Values estimated by a neural network (not simulated directly):

We ran ML-r²SCAN on Cu3Se2/aluminum nitride (0001) and found that its interface energy is 1.8 J/m².
We ran ML-r²SCAN on PtGe2 on diamond(111) and found that its interface energy is 3.5 J/m².
When Nb3In/Cd2SeTe(110) is calculated with ML-r²SCAN, the interface energy is 0.6 J/m².
We ran ML-r²SCAN on PdCu/AlGaAs2(110) and found that its interface energy is 0.1 J/m².
We ran ML-r²SCAN on lanthanum monogermanide/gallium nitride (000-1) and found that its interface energy is 0.9 J/m².
We ran ML-r²SCAN on lanthanum dihydride/Ga2AsSb(110) and found that its interface energy is -0.5 J/m².
When ScGa2 on Ge(110) is calculated with ML-r²SCAN, the interface energy is 0.5 J/m².
When lithium/6H-SiC(0001) is calculated with ML-r²SCAN, the interface energy is 1.2 J/m².
We ran ML-r²SCAN on Nb3Ga/cadmium selenide (0001) and found that its interface energy is 0.2 J/m².
When VPt/zinc selenide (001) is calculated with ML-r²SCAN, the interface energy is 1.2 J/m².
When Sn4As3/β-Ga2O3(001) is calculated with ML-r²SCAN, the interface energy is 1.1 J/m².
When niobium/CdZnTe2(001) is calculated with ML-r²SCAN, the interface energy is 0.6 J/m².
We ran ML-r²SCAN on YSn3/F-terminated diamond(001) and found that its interface energy is -3.4 J/m².
We ran ML-r²SCAN on Gd5Si3 on ZnO(000-1) and found that its interface energy is -4.3 J/m².
When Pt3Si on InAlP2(001) is calculated with ML-r²SCAN, the interface energy is 0.3 J/m².
When Y5Si3/cadmium selenide (000-1) is calculated with ML-r²SCAN, the interface energy is -1.7 J/m².
We ran ML-r²SCAN on titanium carbide/3C-SiC(001) and found that its interface energy is 2.0 J/m².
We ran ML-r²SCAN on PtCoO2/gallium arsenide (110) and found that its interface energy is -1.4 J/m².
When LaRh3/gallium phosphide (001) is calculated with ML-r²SCAN, the interface energy is -0.6 J/m².
When platinum dialuminide/AlGaAs2(110) is calculated with ML-r²SCAN, the interface energy is 1.0 J/m².
When dizirconium silicide/InGaP2(001) is calculated with ML-r²SCAN, the interface energy is -0.3 J/m².
We ran ML-r²SCAN on tantalum trialuminide/silicon(110), with W segregation and found that its interface energy is 1.1 J/m².
We ran ML-r²SCAN on trimolybdenum silicide/gallium nitride (0001) and found that its interface energy is 1.9 J/m².
When titanium monosilicide/diamond(001) is calculated with ML-r²SCAN, the interface energy is 3.3 J/m².
When LaCu2/aluminum nitride (0001) is calculated with ML-r²SCAN, the interface energy is 1.4 J/m².
When TaIr3 on SiGe(001) is calculated with ML-r²SCAN, the interface energy is 0.6 J/m².
When ErAu/boron phosphide (110) is calculated with ML-r²SCAN, the interface energy is 0.7 J/m².
When WNi4/In2AsP(001) is calculated with ML-r²SCAN, the interface energy is 0.4 J/m².
When ZrIr2/H-terminated diamond(110) is calculated with ML-r²SCAN, the interface energy is 1.3 J/m².
We ran ML-r²SCAN on Pd2As/gallium nitride (10-10) and found that its interface energy is 1.5 J/m².
When trivanadium silicide/gallium arsenide (110) is calculated with ML-r²SCAN, the interface energy is 1.0 J/m².
We ran ML-r²SCAN on molybdenum disilicide/aluminum nitride (000-1) and found that its interface energy is 2.8 J/m².